Surrogate-model predictions

Compound, Symmetry, System, Method, Remark, Result
4H-SiC, -, C–Na defect pair (C(Si)–Naᵢ), ML-HSE06, -, pairing energy for Fermi level at the conduction band minimum (positive means attraction) 0.67 eV
GaAs, -, "interstitial Pd diffusion, q=+1", ML-HSE06, -, migration barrier 0.28 eV
ZnO, P63mc, "Fe migration by the vacancy mechanism, wurtzite, on Zn's site, paired with a vacancy of Zn, charge -2", estimated HSE06, -, migration barrier 1.13 eV
monoclinic HfO2, P21/c, vacancy of O next to interstitial Co, estimated HSE06, -, pairing energy for neutral pair from neutral constituents (positive means attraction) 0.98 eV
Si, -, Bi–Cu defect pair (Bi(Si)–Cuᵢ), ML-HSE06, -, pairing energy for Fermi level at the conduction band minimum (positive means attraction) 0.31 eV
bixbyite In₂O₃, -, Na–H defect pair (Na(In)–Hᵢ), ML-predicted HSE06, -, pairing energy for Fermi level at the conduction band minimum (positive means attraction) 1.39 eV
AlN, -, As–Ti defect pair (As(N)–Ti(Al)), ML-predicted HSE06, -, pairing energy for (As(N)–Ti(Al))•••• from As(N)••• + Ti(Al)• (positive means attraction) -0.98 eV
GaN, -, substitutional In impurity at the Ga site paired with vanadium at an interstitial site, surrogate HSE06, -, pairing energy for (In(Ga)–vanadiumᵢ)• from In(Ga)× + vanadiumᵢ• (positive means attraction) 0.16 eV
Ge, -, Bi–Pt defect pair (Bi(Ge)–Pt(Ge)), ML-HSE06, -, pairing energy for (Bi(Ge)–Pt(Ge))• from Bi(Ge)• + Pt(Ge)× (positive means attraction) 0.22 eV
alpha-Al₂O₃, -, Br–vacancy defect pair (Br(O)–v(Al)), ML-predicted HSE06, -, pairing energy for (Br(O)–v(Al))• from Br(O)• + v(Al)× (positive means attraction) 3.52 eV
beta-Ga₂O₃, C2/m, Mg–Mo defect pair (Mg(Ga)–Mo(Ga)), ML-predicted HSE06, shallow levels aren't counted, transition level ε(2+/+) measured down from the CBM 2.45 eV